A fitted model's guesses for possibly hypothetical materials (not calculations).

crystal	functional	remark	n-type barrier height [eV]
HfNi2Si2/H-terminated diamond(110)	ML-r2SCAN with HSE06 band edges	this method failed a lab check	4.91
Ta/AlGaN2(0001)	ML-r2SCAN with HSE06 band edges	this method failed a lab check	1.23